Estimates, from a fitted model

Columns: ML-estimated a lattice parameter [Å]; ML-estimated bulk modulus [gigapascals]; ML-estimated formation enthalpy [eV/atom]; ML-estimated volume per atom [Å³]; ML-estimated room-temperature thermal conductivity [W m⁻¹ K⁻¹]
Cu0.88Ga0.815Ge0.119As0.051S2 (I-42d) | 5.655 85 -0.67 18.91 2.9
tetragonal BaGd$_{2}$Ge$_{2}$ (P4/mbm) | 6.54 48.3 -0.83 29.2 1.7
cubic Ni$_{0.8}$Sn$_{0.2}$ (Fm$\bar{3}$m) | 5.346 175 -0.18 12.32 36
cubic PtNiCoMn (Fm$\bar{3}$m) | 4.054 177 -0.26 12.87 59
cubic NiFe$_{0.85}$Al$_{1.15}$O$_{4}$ (Fd$\bar{3}$m) | 8.72 197 -2.31 9.79 7.6
cubic Cu$_{2}$CoGe (Fm$\bar{3}$m) | 5.525 154 -0.06 11.97 36
rhombohedral Ga$_{2}$MgO$_{2}$ (R$\bar{3}$m) | 3.365 97 -1.87 13.10 12
tetragonal Pt$_{3}$YbB (P4mm) | 4.004 188 -0.82 14.94 21
tetragonal ZnCdO$_{4}$C$_{4}$N$_{4}$ (I$\bar{4}$) | 10.80 28.1 -0.59 14.04 2.3
Rh3C (R-3c) | 4.827 263 -0.01 12.00 24
Y4InCd (F-43m) | 8.93 55 -0.40 28.3 3.8
trigonal Sr$_{20.9}$Ce$_{0.1}$Al$_{40}$ (P31m) | 8.03 50.0 -0.27 24.9 21
tetragonal MnEuSi (P4/nmm) | 4.130 49.9 -0.52 21.7 3.8
cubic Ni$_{2}$ZnZr (Fm$\bar{3}$m) | 6.042 141 -0.42 14.10 19
hexagonal RhGa$_{2}$Au$_{2}$ (P6$_{3}$/mmc) | 4.372 141 -0.38 16.08 21
Mg2.98Ag0.02Sb2 (P-3m1) | 4.515 38.4 -0.48 26.3 1.6
CoSeH4NO4 (P63, #173) | 7.31 32.2 -0.78 10.16 1.3
tetragonal Au$_{2}$NiO$_{4}$ (I4$_{1}$/a) | 6.67 125 -0.45 11.83 5.6
tetragonal Al$_{4}$AuCeO$_{2}$ (P4/mmm) | 3.989 121 -1.66 15.72 14
cubic ZnTa$_{3}$ (Pm$\bar{3}$n) | 5.405 195 -0.06 17.05 15
tetragonal SCaFe$_{4}$As$_{4}$ (P4/mmm) | 4.001 84 -0.50 16.11 3.6
Sr2CuGe2Sb2Se2 (I4/mmm) | 4.966 44.3 -0.81 25.9 1.1
hexagonal Ba$_{3}$Pr$_{0.9}$Eu$_{0.1}$Ru$_{2}$O$_{9}$ (P6$_{3}$/mmc) | 5.971 117 -2.49 14.86 1.4
cubic Ba$_{1.83}$Mg$_{0.5}$Ta$_{1.5}$O$_{6.39}$ (Fd$\bar{3}$m) | 6.41 136 -3.31 13.81 1.9